Estimated by a model fitted to DFT

Within ML-predicted r2SCAN+rVV10, Sr2Nb2O7 (010) on a CuInS2 (110) substrate is found to have a work of separation of 0.84 J/m².
Within ML-predicted r2SCAN+rVV10, HfB2 (0001) on a Bi3Se4 (0001) substrate is found to have a work of separation of 3.53 J/m².
Li (110) on a PtCoO2 (01−12) (delafossite structure) substrate was studied in ML-predicted r2SCAN+rVV10 (remark: this method has passed no lab check, and failed one on pairs that react), where its work of separation equals 2.65 J/m².
Within ML-predicted r2SCAN+rVV10, P63/mmc WS2(0001) on Pnna SnWO4(010) is found to have a work of separation of 0.19 J/m².
Ca (100) on a monoclinic Al2O3 (100) substrate was studied in ML-predicted r2SCAN+rVV10 (remark: this method failed a lab check: work of separation), where its work of separation equals 0.51 J/m².
Within ML-predicted r2SCAN+rVV10, CaAg (010) on a Li2AgSb (110) substrate (remark: this method failed a lab check: work of separation) is found to have a work of separation of 1.13 J/m².
Pd (100) on a RbHoS2 (10-14) substrate was studied in ML-predicted r2SCAN+rVV10 (remark: this method failed a lab check: work of separation), where its work of separation equals 1.53 J/m².
CrB4 (101) on a Cr5B3 (101) substrate was studied in ML-predicted r2SCAN+rVV10, where its work of separation equals 4.71 J/m².
NiS (11-20) on a Hf2Ge (112) substrate was studied in ML-predicted r2SCAN+rVV10, where its work of separation equals 3.77 J/m².
Mo (100) on a Hf3Si2 (100) substrate was studied in ML-predicted r2SCAN+rVV10, where its work of separation equals 4.82 J/m².
YSb (100) on a CaO2 (001) substrate was studied in ML-predicted r2SCAN+rVV10 (remark: this method failed a lab check: work of separation), where its work of separation equals 1.49 J/m².
Cu2GeTe3 (010) on an YZn (111) substrate was studied in ML-predicted r2SCAN+rVV10, where its work of separation equals 2.45 J/m².
Within ML-predicted r2SCAN+rVV10, RuO2 (110) on a Ge2Sb2Te5 (0001) substrate (remark: this method failed a lab check: work of separation) is found to have a work of separation of 0.54 J/m².
Within ML-predicted r2SCAN+rVV10, Li (110) on a LaScO3 (010) (orthorhombic perovskite structure) substrate (remark: this method failed a lab check: a work of adhesion's change between two substrates) is found to have a work of separation of 1.91 J/m².
R3m GeTe(11-20) on P212121 BaSiO3(001) was studied in ML-predicted r2SCAN+rVV10, where its work of separation equals 0.45 J/m².
Ni (001) on a Ta2Si (112) (CuAl2 structure) substrate was studied in ML-predicted r2SCAN+rVV10 (remark: this method has passed no lab check, and failed one on pairs that react), where its work of separation equals 4.79 J/m².
Within ML-predicted r2SCAN+rVV10, Zr (0001) on a Ta3B2 (111) substrate is found to have a work of separation of 4.53 J/m².
HgI2 (001) on an As2S3 (010) substrate was studied in ML-predicted r2SCAN+rVV10, where its work of separation equals 0.21 J/m².
P63/mmc WB2(0001) on F-43m GaSb(111)A was studied in ML-predicted r2SCAN+rVV10 (remark: this method failed a lab check: work of separation), where its work of separation equals 2.79 J/m².
Ho2O2Se (01-11) on a RbNdS2 (10-14) substrate was studied in ML-predicted r2SCAN+rVV10, where its work of separation equals 0.61 J/m².
Within ML-predicted r2SCAN+rVV10, Pd (100) on a SrCN2 (01-12) substrate (remark: this method failed a lab check: work of separation) is found to have a work of separation of 1.2 J/m².
Within ML-predicted r2SCAN+rVV10, Be (0001) on an AlGaAs2 (100) [zincblende (110)] substrate (remark: this method failed a lab check: work of separation) is found to have a work of separation of 1.44 J/m².
Within ML-predicted r2SCAN+rVV10, Y (0001) on a ZrN (110) (rock salt structure) substrate (remark: this method has passed no lab check, and failed one on pairs that react) is found to have a work of separation of 3.47 J/m².
PdCoO2 (0001) on an Y5Ge3 (0001) substrate was studied in ML-predicted r2SCAN+rVV10, where its work of separation equals 5.05 J/m².
Within ML-predicted r2SCAN+rVV10, Ru7B3 (10-10) on a NiSi (001) substrate is found to have a work of separation of 4.19 J/m².
Ti2N (210) on a tetragonal GeO2 (110) substrate was studied in ML-predicted r2SCAN+rVV10 (remark: this method failed a lab check: work of separation), where its work of separation equals 3.14 J/m².
Ag3Sn (021) on a SrAg5 (10-10) substrate was studied in ML-predicted r2SCAN+rVV10, where its work of separation equals 1.91 J/m².
YPt3 (110) on a Ni3Sn4 (001) substrate was studied in ML-predicted r2SCAN+rVV10, where its work of separation equals 3.38 J/m².
MgBr2 (0001) on a RbLuSe2 (10-14) substrate was studied in ML-predicted r2SCAN+rVV10, where its work of separation equals 0.22 J/m².
CoF2 (100) on a CdTe (100) substrate was studied in ML-predicted r2SCAN+rVV10, where its work of separation equals 0.42 J/m².
Within ML-predicted r2SCAN+rVV10, Im-3m W(111) on R-3m Sb(0001) is found to have a work of separation of 2.86 J/m².
Fm-3m Ag(111) on Fd-3m ZnGa2O4(111) was studied in ML-predicted r2SCAN+rVV10 (remark: this method failed a lab check: work of separation), where its work of separation equals 1.82 J/m².